Calculated results with some random noise added

Compound & Space group & Case & Theory & Remark & Result \\
\hline
monoclinic hafnia & P2_1/c & magnesium–copper defect pair (Mg_{Hf}–Cu_{i}) & approximate DFT-HSE06 & - & association energy (positive means attraction) for Mg_{Hf}[0] + Cu_{i}[2+] → (Mg_{Hf}-Cu_{i})[2+] 0.76 eV \\
gallium nitride (GaN) & - & carbon–germanium defect pair (C_{N}–Ge_{Ga}) & approximate DFT-HSE06 & - & association energy (positive means attraction) for Fermi energy at the conduction band edge 1.22 eV \\
4H-silicon carbide & P6_3mc & chlorine–vacancy defect pair (Cl_{C}–V_{Si}) & approximate DFT-HSE06 & v_Si can rearrange into a lower defect & association energy (positive means attraction) for neutral defects 7.96 eV \\